Predictions of a model fitted to DFT for materials that may not exist:

FeScSe3 (space group P-6m2, no. 187) / ML-HSE06 / estimated band-gap energy: 0.43 eV
PrAl12ZnGe2Ir (space group Immm) / ML-r²SCAN / bulk modulus K: 92 GPa
MgMn4O8 (space group R-3m, no. 166), (10-17) surface plane / ML-r2SCAN+U / γ_surf: 0.86 J/m^2
Zn3Mo2O9(001)/hexagonal MoTe2(0001) interface / ML-r2SCAN+rVV10 with HSE06 band edges / band offset VBM(Zn3Mo2O9) − VBM(MoTe2): -1.98 eV
Ba3Ta5Nb2O19 (space group P4/mmm, no. 123) / ML-PBEsol+U (remark: without LO-TO splitting) / maximum zone-center phonon frequency (no LO-TO splitting): 834 cm⁻¹
SiYKOx glass (Si:Y:K = 77:15:8) / ML-r²SCAN (remark: a learned potential made the glass) / E_form: -3.04 eV/atom
Rb3TbF6 (space group I4/mmm, no. 139), neutral Va_{Rb} defect, μ_Rb at the Rb-rich limit / ML-r²SCAN / ΔE_f: 6.46 eV
TaPt3Cu (space group C2/c, no. 15) / ML-PBEsol / electron-phonon resistivity at 300 K: 27.4 μΩ cm
La-Si-O-N glass (cation ratio La:Si = 61:39, N/(N+O) = 0.24) / ML-r²SCAN (remark: a learned potential made the glass) / E_form: -2.93 eV/atom
a-SiO2/(Yb,Sc)O_x/a-HfO2 (Yb:Sc = 75:25 in the interlayer) / ML-r²SCAN (remark: a learned potential made the glass; this method failed a lab check; the HfO2 is largely crystalline) / threshold voltage shift: -0.225 V
Cu3Sb5Pb9 (space group I-4, no. 82) / ML-r²SCAN / bulk modulus K: 46.5 GPa
MnTa2O6 (space group P42/mnm), neutral O vacancy, O-rich / ML-r²SCAN / ΔE_f: 6.47 eV
H2Se4O9 (space group P-1), Sn on H's site / ML-DD-RSH-CAM (remark: further charges may be stable) / ε(+1/0) − E_v: 3.86 eV
Ba2BiSbO6(01-12) on an YH2(111) substrate / ML-r2SCAN+rVV10 (remark: this method failed a lab check) / work of separation: 1.29 J/m^2
langasite-type Ca3Al3NbSi2O14, Zr_{Al} defect / ML-r2SCAN with HSE06 band edges (remark: further charges may be stable) / ε(0/-1) − E_v: 4.98 eV
La10Se19 (space group P4_2/n, no. 86), (100) surface plane, from the bulk band edges / ML-HSE06 / IP: 4.70 eV